ML estimates for materials that may not exist (not simulated directly)

According to ML-DFT-r2SCAN, Ag₄CuPd (C2/m) has a formation energy of 0.0 eV/atom. According to ML-DFT (LDA), a (112̄3)-oriented NiTe₂PtAu₂ surface (P6̄m2) has a surface energy of 0.6 J/m2. According to ML-r²SCAN+rVV10, AlMnSc (P4/nmm) has a predicted band gap of 0.0 eV. At the ML-DFT-r2SCAN level, amorphous Si70Zr27Y3 oxynitride with 22% N (remark: a learned potential made the glass) shows a static dielectric constant of 9. At the ML-DFT-r2SCAN level, V₂HfN₂Se₂ (P3̄m1) shows a bulk modulus of 65 GPa. According to ML-DFT-r2SCAN, a (100)-oriented AlZn₂Hf₂ surface (Fdd2) has a work function of 4.1 eV. At the ML-DFT-r2SCAN level, a NiSb₂/Ge(100) Schottky junction shows an interface energy of 0.8 J/m². At the ML-DFT-r2SCAN level, GaNiEr₃S₇ (P6₃) shows a formation energy of -1.7 eV/atom. According to ML-HSE06+SOC, the Hg₀.₃₁₂₅Zn₀.₆₈₇₅S₀.₆₂₅Se₀.₃₇₅–CdS heterointerface, pseudomorphic on GaAs(001) (remark: this method failed a lab check) has an electron barrier from the first layer into the second of -0.1 eV. According to ML-DFT-r2SCAN, a (21̄1̄3)-oriented ZrMgY₂O₆ surface (R3) (from the bulk band edges) has an ionization energy of 6.8 eV. At the ML-DFT-r2SCAN level, Nb5Al11Co9Au (I4mm) shows a predicted band gap of 0.0 eV. According to ML-r²SCAN+rVV10, melt-quenched amorphous Se-In-Te (30 at.% In and 25 at.% Te, balance Se) (remark: a learned potential made the glass) has a Young's modulus of 27 GPa. According to ML-r²SCAN+rVV10, 1L-TiS₃ supported on NbN(100) has a unrelaxed work of separation of 2.4 J/m². According to ML-DFT-HSE06, CuMn₃N₈F₉ (C2/m) has a predicted band gap of 3.3 eV. At the ML-DFT-PBEsol level, Tl₈FrBr (R3m) shows a phonon-limited resistivity at 300 K of 82 μΩ cm. According to ML-r²SCAN+rVV10, MnBa₄Se₅ (I4̄) has a shear modulus of 17 GPa. At the ML-r²SCAN+rVV10 level, melt-quenched amorphous SiZnON (28.5 at.% Si, 12.2 at.% Zn, 39.8 at.% O and 19.6 at.% N) (remark: a learned potential made the glass) shows a Young's modulus of 112 GPa. At the ML model of a dielectric-dependent hybrid+SOC level, the Sr₀.₅Pb₀.₅Sn₀.₅Ti₀.₅O₃–Sr₀.₅Pb₀.₅TiO₃ heterointerface, pseudomorphic on PrAlO₃(001) (remark: this method failed a lab check) shows a hole barrier from the first layer into the second of -0.3 eV. At the ML-DFT-r2SCAN level, a (100)-oriented RbTiO₅As surface (Pna2₁) shows an ionization energy of 6.4 eV. According to ML-r²SCAN on a learned potential's paths, O migration by the interstitial mechanism in ScTi3Zn6BrO13 (P31m) (path: the easiest) has a migration barrier of 1.0 eV. According to ML-r²SCAN+U, ordered Ba₄Al₀.₅Ga₀.₅V₃N₁₂ (Immm) has a mean electron effective mass of 3 m_e. At the ML-r²SCAN+rVV10 level, In₆BeAs₄Se₄ (F4̄3m) shows a predicted band gap of 0.6 eV. At the ML-r²SCAN+U+rVV10 level, Au₂CdF₈ (P1̄) shows a hole mass of 5 m_e. At the ML-DFT-HSE06 level, the (011) surface of BaTh2GeNb2O12 (C2/c) (from the bulk band edges) shows an ionization energy of 7.6 eV. According to ML-DFT-PBEsol, TiAgZn2 (Fm-3m) has a phonon-limited resistivity at 300 K of 19 μΩ cm. According to ML-DFT-r2SCAN, BaO (Pa3̄) has an electronic permittivity by r2SCAN of 4.1. At the ML-r²SCAN+rVV10 level, AlLaRb₄Br₂O₂F₄ (P1̄) shows a bulk modulus of 28 GPa. According to ML-r²SCAN+U, CaCoO₅As (P2₁2₁2₁) has a mean electron effective mass of 1.9 m_e. At the ML-DFT-r2SCAN level, a neutral Ag vacancy in Ag2BeGeTe4 (I-4) (Ag-rich) shows a formation energy of 0.4 eV. According to ML-r²SCAN+rVV10, CsScAl2Cl8 (R-3) has a mean electron effective mass of 18 m_e. According to ML-DFT-r2SCAN, amorphous W68Ir23Cu7La2 (remark: a learned potential made the glass) has a density of 16.6 g/cm³. According to ML-r²SCAN+rVV10, melt-quenched amorphous WON (27.3 at.% W, 54.5 at.% O and 18.2 at.% N) (remark: a learned potential made the glass) has a formation energy of -1.9 eV/atom.